Surrogate-model predictions

We ran ML-estimated HSE06 hybrid DFT on Cr migration by the interstitial mechanism in WSe2 [P63/mmc] (bulk 2H, charge +1) and found that its migration barrier is 1.03 eV.

We ran ML-estimated r2SCAN meta-GGA on Cu diffusing interstitially in hexagonal boron nitride (q = -1) and found that its migration barrier is 0.17 eV.

When Fe diffusing interstitially in rhombohedral lanthanum aluminate (q = 0) is calculated with surrogate r2SCAN meta-GGA, the migration barrier is 1.33 eV.

We ran surrogate r2SCAN meta-GGA on Ge diffusing interstitially in orthorhombic yttrium fluoride (q = 0) and found that its migration barrier is 0.66 eV.

When Pd diffusing interstitially in diamond-cubic carbon (q = +1) is calculated with estimated r2SCAN meta-GGA, the migration barrier is 3.07 eV.

When Ta migration by the interstitial mechanism in Ge [Fd-3m] (diamond-cubic, charge +1) is calculated with estimated r2SCAN meta-GGA, the migration barrier is 1.57 eV.

When Co diffusing interstitially in rock-salt magnesium oxide (q = +2) is calculated with ML-predicted HSE06 hybrid DFT, the migration barrier is 0.57 eV.

We ran ML-predicted r2SCAN meta-GGA on Zr diffusing interstitially in zinc-blende gallium phosphide (q = +2) and found that its migration barrier is 1.75 eV.

When vacancy-mediated In diffusion on the Si sublattice in 4H-silicon carbide (q = -1) is calculated with ML-estimated r2SCAN meta-GGA, the migration barrier is 4.91 eV.

When Ge migration by the interstitial mechanism in Al2O3 [R-3c] (corundum, charge +2) is calculated with ML-estimated r2SCAN meta-GGA, the migration barrier is 2.48 eV.

We ran surrogate r2SCAN meta-GGA on As migration by the vacancy mechanism in Si [Fd-3m] (diamond-cubic, on Si's site, paired with a vacancy of Si, charge -2) and found that its migration barrier is 1.04 eV.